Surrogate-model predictions

surrogate HSE06 gives a Nb_Zr substitution beside a Mg_Zr substitution in monoclinic ZrO2 a binding energy for Mg_Zr(-2) + Nb_Zr(0) → Mg_Zr–Nb_Zr(-2) of 0.11 eV.

surrogate HSE06 gives B at a Si site next to substitutional Ga on the Si sublattice in diamond cubic Si a pair binding energy for a Fermi level at the valence band's top of 0.2 eV.

ML-estimated HSE06 gives Be on Mg's site next to interstitial Cl in MgO in Fm-3m a binding energy (positive if they attract) (Be_Mg(0) + Cl_i(+1) → Be_Mg–Cl_i(+1)) of 1.24 eV.

estimated HSE06 predicts that Se at an As site paired with a F interstitial in zinc-blende GaAs in F-43m has a binding energy of the pair in charge state 0 of 0.46 eV.